the junction between In0.625Ga0.375As0.8125P0.1875 and Hg0.125Mg0.875S0.375Se0.625 grown on InP(110) was studied in ML-HSE06 + spin-orbit coupling (remark: this method failed a lab check), where its electron barrier from In0.625Ga0.375As0.8125P0.1875 into Hg0.125Mg0.875S0.375Se0.625 equals 0.57 eV.